amorphous Sb30Te63Se7 (at.%) was studied in ML-r²SCAN+rVV10 (remark: a learned potential made the glass), where its elastic modulus (E) equals 20.5 GPa.
Within ML-r²SCAN+rVV10, amorphous Zr46Si24Al17Hf13 oxide (remark: a learned potential made the glass) is found to have an elastic modulus (E) of 119 GPa.
amorphous Hf0.87Si0.08Lu0.05O1.61N0.24 was studied in ML-r²SCAN+rVV10 (remark: a learned potential made the glass), where its elastic modulus (E) equals 148 GPa.
Within ML-r²SCAN+rVV10, amorphous (SiO2)0.67(Al2O3)0.117(TeO2)0.212 (remark: a learned potential made the glass) is found to have an elastic modulus (E) of 61 GPa.
Within ML-r²SCAN+rVV10, amorphous SiO2–MgO (89 mol% SiO2, 11 mol% MgO) (remark: a learned potential made the glass) is found to have an elastic modulus (E) of 71 GPa.
amorphous Ge12Sb15Se73 (at.%) was studied in ML-r²SCAN+rVV10 (remark: a learned potential made the glass), where its elastic modulus (E) equals 15.6 GPa.
amorphous In2O3–SiO2 (77 mol% In2O3, 23 mol% SiO2) was studied in ML-r²SCAN+rVV10 (remark: a learned potential made the glass), where its elastic modulus (E) equals 102 GPa.
amorphous Zn66Mg19Ga9As6 oxide was studied in ML-r²SCAN+rVV10 (remark: a learned potential made the glass), where its elastic modulus (E) equals 95 GPa.